Machine-learning estimates, not calculations

When Fm-3m Cu(110) on Pm-3m YZn(111) is calculated with ML-predicted r²SCAN+rVV10, the work of separation is 3.1 J/m². When the fcc Ag(110)/1T'-MoTe$_{2}$(001) interface is calculated with ML-predicted r²SCAN+rVV10, the work of separation is 0.9 J/m². When Ag(001) on a Sn-terminated Zr$_{2}$SnC(0001) substrate is calculated with ML-predicted r²SCAN+rVV10 (remark: this method has passed no lab check, and failed one on pairs that react), the work of separation is 2 J/m². When the cubic La(111)/hexagonal TaSi$_{2}$(10-10) interface is calculated with ML-predicted r²SCAN+rVV10, the work of separation is 3.1 J/m². When Ni(111) on a W-terminated W$_{2}$B(001) substrate is calculated with ML-predicted r²SCAN+rVV10 (remark: this method has passed no lab check, and failed one on pairs that react), the work of separation is 5.4 J/m². When R-3m MgB9N(10-11) on Pnma TaVO5(101) is calculated with ML-predicted r²SCAN+rVV10, the work of separation is 1.5 J/m². We ran ML-predicted r²SCAN+rVV10 on CuZn(110) on a MgWO$_{4}$(−111) substrate (remark: this method failed a lab check: a work of adhesion's change between two substrates) and found that its work of separation is 0.7 J/m². When the tetragonal ZrSiS(001)/cubic Nb$_{3}$Sn(100) interface is calculated with ML-predicted r²SCAN+rVV10, the work of separation is 1.7 J/m². When P63/mmc Zr3Al3C5(0001) on Ibam SiSe2(100) is calculated with ML-predicted r²SCAN+rVV10 (remark: this method failed a lab check: work of separation), the work of separation is 0.7 J/m². When P42/mnm ZnF2(100) on P41212 TeO2(101) is calculated with ML-predicted r²SCAN+rVV10, the work of separation is 0.6 J/m². When the tetragonal BaSrTi$_{2}$O$_{6}$(110) [perovskite (100)]/tetragonal Cu$_{2}$ZnSnSe$_{4}$(001) interface is calculated with ML-predicted r²SCAN+rVV10, the work of separation is 1.1 J/m². We ran ML-predicted r²SCAN+rVV10 on the tetragonal NbTe$_{4}$(100)/TiO$_{2}$(110) (P4$_{2}$/mnm) interface (remark: this method failed a lab check: work of separation) and found that its work of separation is 0.4 J/m².